Estimated by a model fitted to DFT

zincblende InP (F-43m), v_P–Ge_In center / estimated hybrid DFT (HSE06) / pair binding energy for Ge_In^+1 + v_P^-1 → (Ge_In–v_P)^0 (> 0 is attractive): 0.59 eV
zincite (ZnO), P_O–F_O center / estimated hybrid DFT (HSE06) / pair binding energy for Fermi energy at the valence band edge (> 0 is attractive): -0.87 eV
monoclinic Ga2O3, Si_Ga–Fe_Ga center / ML-estimated hybrid DFT (HSE06) / pair binding energy for Fermi level at the host's own trapped hole's level (> 0 is attractive): -0.23 eV
rutile GeO2 (P4_2/mnm), W_Ge–W_Ge center / ML-predicted hybrid DFT (HSE06) / pair binding energy for W_Ge^+1 + W_Ge^+1 → (W_Ge–W_Ge)^+2 (> 0 is attractive): 0.3 eV